Estimates for ideal, clean interfaces

P21/m MoTe2(001) on Cmcm CaSO4(100) by ML-estimated r2SCAN+rVV10 (remark: this method failed a lab check: work of separation) => work of separation 0.24 J/m²
orthorhombic perovskite-structured LaInO3(010)–Pb(001) interface by ML-estimated r2SCAN+rVV10 (remark: this method failed a lab check: a work of adhesion's change between two substrates) => work of separation 1.76 J/m²
film of V2B3(010) on ThRh3(100) by ML-estimated r2SCAN+rVV10 => work of separation 7.15 J/m²
film of Pd3S(001) on BaMoO4(101) by ML-estimated r2SCAN+rVV10 (remark: this method failed a lab check: work of separation) => work of separation 0.79 J/m²
film of YbIn(100) on VB2(10-12) by ML-estimated r2SCAN+rVV10 => work of separation 3.01 J/m²
film of CoPt(100) on Cu6Sn5(001) by ML-estimated r2SCAN+rVV10 => work of separation 3.42 J/m²
film of RbBr(110) on tetragonal PbTiO3(100) by ML-estimated r2SCAN+rVV10 => work of separation 0.54 J/m²
film of Tl(10-10) on CaO(100) by ML-estimated r2SCAN+rVV10 (remark: this method failed a lab check: work of separation) => work of separation 0.47 J/m²
film of ErMg(100) on Ru7B3(10-10) by ML-estimated r2SCAN+rVV10 => work of separation 4.46 J/m²
film of Cu6Sn5(001) on ScB2(11-20) by ML-estimated r2SCAN+rVV10 => work of separation 3.03 J/m²
film of ZnCr2O4(100) on AgLaOS(001) by ML-estimated r2SCAN+rVV10 => work of separation 1.66 J/m²
film of TbTe(100) on PbCl2(001) by ML-estimated r2SCAN+rVV10 (remark: this method failed a lab check: work of separation) => work of separation 0.67 J/m²
film of ZrSiS(001) on TbAs(100) by ML-estimated r2SCAN+rVV10 => work of separation 0.61 J/m²
C2/m NbSb2(20-1) on R-3m LiPb(10-11) by ML-estimated r2SCAN+rVV10 => work of separation 1.24 J/m²
P63/mmc V2AlC(0001) on Fd-3m ZnAl2O4(111) by ML-estimated r2SCAN+rVV10 (remark: this method failed a lab check: work of separation) => work of separation 3.41 J/m²
film of Sr3SnO(100) on YRh2(110) by ML-estimated r2SCAN+rVV10 => work of separation 2.16 J/m²
film of Nb3Sn(100) on HfB2(0001) by ML-estimated r2SCAN+rVV10 => work of separation 4.52 J/m²
film of AcH2(111) on MgB4(100) by ML-estimated r2SCAN+rVV10 (remark: this method failed a lab check: work of separation) => work of separation 1.49 J/m²
film of V2O5(001) on Pr2O2S(0001) by ML-estimated r2SCAN+rVV10 => work of separation 0.96 J/m²
film of Nd(0001) on CuAl2(110) by ML-estimated r2SCAN+rVV10 => work of separation 2.59 J/m²
Pnma PtSi(101) on P42/mnm IrO2(100) by ML-estimated r2SCAN+rVV10 => work of separation 2.56 J/m²
film of TmAu(110) on Ru4Si3(010) by ML-estimated r2SCAN+rVV10 => work of separation 3.26 J/m²
film of BaAg5(10-10) on CuGaTe2(103) by ML-estimated r2SCAN+rVV10 (remark: this method failed a lab check: work of separation) => work of separation 1.38 J/m²
film of TaB2(10-11) on WSi2(001) by ML-estimated r2SCAN+rVV10 => work of separation 2.71 J/m²
Pm-3m HoRh(100) on R-3m PdCoO2(0001) by ML-estimated r2SCAN+rVV10 => work of separation 5.51 J/m²
Zr-terminated orthorhombic perovskite-structured SrZrO3(101)–NiAl(110) interface by ML-estimated r2SCAN+rVV10 (remark: this method failed a lab check: a work of adhesion's change between two substrates) => work of separation 1.39 J/m²
P63/mmc V2GaC(0001) on I4/mmm In(101) by ML-estimated r2SCAN+rVV10 => work of separation 2.99 J/m²
R-3m Bi2Te2Se(0001) on I41/a CaWO4(001) by ML-estimated r2SCAN+rVV10 => work of separation 0.27 J/m²
film of NiS(11-20) on Ti3SiC2(0001) by ML-estimated r2SCAN+rVV10 => work of separation 4.12 J/m²
film of hexagonal La(0001) on CrO2(100) by ML-estimated r2SCAN+rVV10 => work of separation 3.9 J/m²
film of TaRu(110) on PdGe(111) by ML-estimated r2SCAN+rVV10 => work of separation 3.48 J/m²
I-42d ZnSiAs2(110) on P42/mnm NiF2(100) by ML-estimated r2SCAN+rVV10 => work of separation 0.33 J/m²